Machine-learning estimates, not calculations

{"compound": "anatase TiO2", "system": "defect pair of an O interstitial and Sc replacing Ti", "method": "ML-estimated HSE06", "pairing energy (Sc_Ti^× + O_i^•• → (Sc_Ti–O_i)^••, energy released on pairing) [eV]": 0.47}
{"compound": "C54 TiSi2", "system": "As–vacancy pair moving on the Ti sublattice", "method": "ML-estimated r²SCAN", "migration barrier [eV]": 3.8}
{"compound": "SnO2", "space_group": "P42/mnm", "system": "Si migration by the interstitial mechanism, rutile, charge +2", "method": "ML-predicted r²SCAN", "migration barrier [eV]": 1.04}
{"compound": "α-Al2O3", "system": "defect pair of Ca replacing Al and Be replacing Al", "method": "estimated HSE06", "remark": "shallow levels aren't counted", "(-/0) acceptor level above the valence band [eV]": 1.47}